Surrogate-model predictions

film of body-centered cubic V(111) on D0a Cu$_3$Al(001) | ML-r2SCAN+rVV10 | work of interfacial separation 3.35 J m⁻²